Approximate values from a learned model for real and hypothetical materials (not first-principles results)

We ran ML-r2SCAN+rVV10 with HSE06 band edges on Sr3GeO(100)/bismuth scandate (010) and found that its valence band discontinuity ΔE_v (positive if higher in Sr3GeO) is 3.34 eV.

When potassium hexachloroplatinate (110)/ScNiSb(100) is calculated with ML-r2SCAN+rVV10 with HSE06 band edges, the valence band discontinuity ΔE_v (positive if higher in K2PtCl6) is -2.51 eV.

When ZnPtF6(01-12)/tin dioxide (100), coincidence cell 3 is calculated with ML-r2SCAN+rVV10 with HSE06 band edges, the valence band discontinuity ΔE_v (positive if higher in ZnPtF6) is -0.02 eV.

We ran ML-r2SCAN+rVV10 with HSE06 band edges on Bi2TeO6(110)/tantalum borate (110) and found that its valence band discontinuity ΔE_v (positive if higher in Bi2TeO6) is 0.38 eV.

We ran ML-r2SCAN+rVV10 with HSE06 band edges on copper(I) chloride (110)/aluminum nitride (11-20) and found that its valence band discontinuity ΔE_v (positive if higher in CuCl) is 1.59 eV.

When zinc chromite (111)/SiGe(110) is calculated with ML-r2SCAN+rVV10 with HSE06 band edges, the valence band discontinuity ΔE_v (positive if higher in ZnCr2O4) is -2.17 eV.

When Fm-3m SrF2(111) on P42/mnm Bi2MgO6(110) is calculated with ML-r2SCAN+rVV10 with HSE06 band edges, the valence band discontinuity ΔE_v (positive if higher in SrF2) is -1.71 eV.

When sodium sulfide (111)/rubidium chloride (100) is calculated with ML-r2SCAN+rVV10 with HSE06 band edges, the valence band discontinuity ΔE_v (positive if higher in Na2S) is 2.35 eV.